Within ML-r2SCAN, calcium silver silicide (Ca3Ag2Si2) in C2/m is found to have a colour parameter L* of 75.
the In-Ga-Cu-Rh compound InGaCu2Rh8 in Pnnn was studied in ML-r2SCAN, where its colour parameter L* equals 87.
Within ML-r2SCAN+rVV10, lithium zirconium selenide (LiZr2Se4) in I-4 is found to have a colour parameter L* of 64.
LaVAs3 in Pbcm was studied in ML-r2SCAN, where its colour parameter L* equals 74.
Within ML-r2SCAN, Ag16CuZn2Al2Y in Amm2 is found to have a colour parameter L* of 90.
Within ML-r2SCAN, the Zr-Ni compound ZrNi3 in R-3m is found to have a colour parameter L* of 82.
Within ML-r2SCAN, titanium palladium antimonide (Ti4Pd15Sb) in P4/mmm is found to have a colour parameter L* of 84.
Within ML-r2SCAN, CeCaNi2 in Amm2 is found to have a colour parameter L* of 78.
Within ML-r2SCAN, the Rh-Pd compound Rh2Pd in Pnma is found to have a colour parameter L* of 91.
Within ML-r2SCAN, CRh3 in Pm-3m is found to have a colour parameter L* of 86.
Within ML-r2SCAN, calcium vanadium manganese phosphide (CaVMnP2) in I-4m2 is found to have a colour parameter L* of 70.
Within ML-r2SCAN, Ti6SiGeAs4Pd8 in C2/m is found to have a colour parameter L* of 77.
thallium scandium selenide (TlSc2Se4) in I-4 was studied in ML-r2SCAN+rVV10, where its colour parameter L* equals 61.
Within ML-r2SCAN, the Pt-Au-Al compound Pt2AuAl7 in P4mm is found to have a colour parameter L* of 81.
Within ML-r2SCAN, La3Ni14Ag9Ge2As4Pd15 in P4mm is found to have a colour parameter L* of 78.
Within ML-r2SCAN, HfIrAl2 in Cmcm is found to have a colour parameter L* of 78.
Zn2AlTe4 in P-42m was studied in ML-r2SCAN+rVV10, where its colour parameter L* equals 45.
Within ML-r2SCAN, the Ba-Mg-Ga-Sn compound BaMg2Ga2Sn in P-3m1 is found to have a colour parameter L* of 82.
Ga3Y3GeSb9 in P4/mmm was studied in ML-r2SCAN, where its colour parameter L* equals 83.
the Zr-Sc-Ga-Cu compound ZrSc4Ga4Cu in Pmmm was studied in ML-r2SCAN, where its colour parameter L* equals 77.
zirconium aluminum nitride (Zr5AlN4) in I4/m was studied in ML-r2SCAN, where its colour parameter L* equals 80.
Within ML-r2SCAN, the Sr-Cu-Mg compound SrCu3Mg2 in P6/mmm is found to have a colour parameter L* of 89.
Within ML-r2SCAN, Ba3Ge18Ir4Pt8 in Pbca is found to have a colour parameter L* of 76.
V4SbTe3 in I4/mmm was studied in ML-r2SCAN+rVV10, where its colour parameter L* equals 70.
Hf6PtGa in R3 was studied in ML-r2SCAN, where its colour parameter L* equals 81.
ScAuZn4 in Pmma was studied in ML-r2SCAN, where its colour parameter L* equals 81.
the La-Fe compound LaFe2 in Fd-3m was studied in ML-r2SCAN, where its colour parameter L* equals 81.
Within ML-r2SCAN, CuFe2Ga3Al5La2 in P3m1 is found to have a colour parameter L* of 78.
calcium platinum copper silicide (Ca2Pt3CuSi4) in P-4m2 was studied in ML-r2SCAN, where its colour parameter L* equals 82.
Within ML-r2SCAN, scandium palladium phosphide (ScPd4P2) in P4_2/mnm is found to have a colour parameter L* of 77.
Within ML-r2SCAN, La4B8Ir2PdRh7 in Fmmm is found to have a colour parameter L* of 75.
Within ML-r2SCAN, PtO5Mo in C2/c is found to have a colour parameter L* of 59.